These notes report only estimates from a machine-learned model of what the named methods would give, not calculations or measurements. Some random noise has been added.

For the binding energy for neutral pair from neutral constituents (positive if bound) for the Cu(Ga)-Au(i) associate in GaP, the ML-predicted HSE06 hybrid DFT value is 1.3 eV.
The ML-predicted HSE06 hybrid DFT result for the Eb (positive = bound) for neutral pair from neutral constituents of an aluminum substitutional on silicon adjacent to a niobium substitutional on silicon in hafnon (HfSiO₄) is 5.8 eV.
With exchange and correlation described by ML-predicted HSE06 hybrid DFT, the binding energy (positive if they attract) (between neutral defects) for Ba_C-Sr_C in diamond (carbon) is 3.15 eV.
Modelling H in an interstitial position complexed with Mn in an interstitial position in tungstenite (tungsten disulfide) (P6_3/mmc) with ML-predicted HSE06 hybrid DFT, one finds that the binding energy of the complex for neutral defects (energy cost of separating the pair) is about 1.3 eV.
At the ML-predicted HSE06 hybrid DFT level, the binding energy (neutral defects, energy released on pairing) for the vacancy–S complex ($\mathrm{V_{O}}$–$\mathrm{S_{i}}$) in rhombohedral perovskite AlLaO$_3$ is 9.0 eV.
As for the C_S-In_Zn complex in zinc-blende ZnS (F-43m), the binding energy Eb for neutral defects (positive means attraction) with ML-predicted HSE06 hybrid DFT comes out at 4.1 eV.
